These calculated values have been blurred a little, so none is exact

{"formula": "monoclinic HfO2", "case": "Lu on the Hf sublattice in the first coordination shell of an interstitial F atom", "xc": "approximate HSE06", "remark": "Lu_Hf–F_i(0) can rearrange into a lower defect; the host may rearrange around Lu_Hf–F_i(0); Lu_Hf–F_i can rearrange into a lower defect; the host may rearrange around F_i(0); F_i can rearrange into a lower defect", "binding energy of the neutral pair [eV]": 0.47}
{"formula": "3C-SiC", "case": "first-neighbour pair formed by N at a site normally held by C and a single Si vacancy", "xc": "approximate HSE06", "remark": "v_Si can rearrange into a lower defect", "binding energy with pair and constituents neutral [eV]": 2.24}
{"formula": "CuAu-I ordered InGaAs2", "sg": "P-4m2", "case": "Sn_In substitutional defect immediately neighbouring C at a site normally held by As, an ordered alloy", "xc": "approximate HSE06", "binding energy of the neutral pair [eV]": 0.89}
{"formula": "monoclinic ZrO2", "sg": "P21/c", "case": "nearest-neighbor pair of an O interstitial and a H_i interstitial", "xc": "approximate HSE06", "transition level above valence band (-1/-3) [eV]": 4.19}